ML-r2SCANh gives Au₂HgS₄Sn (C2/m) a net magnetization of 0.000 μ_B/atom.
ML-r2SCAN+rVV10 gives a-Hf–Ti–Y–O (16.3 at.% Hf, 13.9 at.% Ti, 3.7 at.% Y and 66 at.% O) (remark: a learned potential made the glass) an average coordination number of the cations of 6.19.